Source of all values: a machine-learned model estimating the named method's output, not calculations or measurements. Some random noise has been added.

The entry for the first-neighbour pair formed by interstitial O and one Pd atom in an interstitial position in silicon records the ML-estimated HSE06 neutral binding energy (referenced to the two isolated neutral defects, positive if pairing is favoured) as 0.3 eV.
Within ML-estimated HSE06, the pair binding energy (energy of the isolated neutral defects minus that of the neutral pair) for the nearest-neighbour configuration of interstitial O and interstitial Fe in Si (Fd-3m) comes to 0.44 eV.
Our ML-estimated HSE06 estimate of the interstitial detachment energy (cost of moving the added interstitial far from the cluster, all species neutral) for an extra Ti atom between lattice sites bound to the vacancy-dopant cluster SeV in silicon is 2.91 eV.
Next is a single Mo interstitial at the boundary between SiGe(001) and a film of amorphous Ca0.8Ge0.2O1.2 (remark: an idealized interface; a learned potential made the glass), where ML-estimated r2SCAN puts the energy of segregation (dopant at the optimal interface site minus dopant in the semiconductor) at about -0.37 eV.
The ML-estimated HSE06 result for the attachment energy (one extra neutral interstitial joining a neutral cluster, positive if bound) of one Na atom in an interstitial position bound to a vacant site bordered by four Bi in substitutional positions in Si is 0.4 eV.
When the Fe interstitial at the Si(110) face beneath a layer of TaNi2Ga (relaxed from COD 1522471) (remark: an idealized interface) is treated with ML-estimated r2SCAN, the segregation energy (negative when the best interface site is more stable than a site inside the semiconductor) is about -1.76 eV.
The short answer is that the ML-estimated HSE06 pair binding energy (energy of the isolated neutral defects minus that of the neutral pair) for Sr occupying one Ge site in the first coordination shell of Ni on a host lattice site in Ge is 1.6 eV.
In ML-estimated r2SCAN, the relaxed adhesion energy (work per area to split the interface, minimized over which surface keeps the impurity) associated with the RuAl(110)-on-ruthenium diboride-type RuB2(210) interface carrying 6.0 atoms of F per square nanometre (remark: not checked against measurements) is 1.8 J/m².
The ML-estimated r2SCAN data give the minimum segregation energy (interface minus semiconductor interior, at the most favourable site) for the Ti_i defect sitting between the NbCr2 film and the Si(001) surface (remark: an idealized interface) as about -2.0 eV.
